Properties predicted by machine learning (not simulated directly).

Calculations on Ti3V2B2S6O4 (P21) with ML-PBEsol+U yield a static dielectric constant ε_0 of 13.3. With ML-DFT (r2SCAN), we obtain for SrZn(SO4)2 (R-3) a static dielectric constant ε_0 of 10.4. Calculations on Ra3LaScS6 (R-3c) with ML-r2SCAN and r2SCAN+rVV10 yield a static dielectric constant ε_0 of 14.9. With ML-DFT (r2SCAN), we obtain for Zn2FeH6 (#225) a static dielectric constant ε_0 of 26.0. With ML-r2SCAN+U and HSE06, we obtain for Cu2Ga4O7 (#12) a static dielectric constant ε_0 of 10.0. With ML-DFT (r2SCAN), we obtain for FrCs7Na4Ti4O4F20 (#2) a static dielectric constant ε_0 of 8.6. With ML-r2SCAN+U and HSE06, we obtain for SrCaCoNiF8 (Cmc21) a static dielectric constant ε_0 of 7.8. Calculations on Cs4KV2CrF16 (#166) with ML-r2SCAN+U and HSE06 yield a static dielectric constant ε_0 of 6.53.